Formula  Space group  Theory  Remark  Result
a-Zn₀.₇Ta₀.₃O₁.₄₅ on top of GaN  -  ML-r²SCAN with hybrid band edges  a learned potential made the glass; this method failed a lab check  conduction band discontinuity (barrier for electrons) 0.8 eV
triclinic Ag₂BaSiSeTe₃  P1, No. 1  ML-DFT-r2SCAN  -  low-frequency dielectric constant 14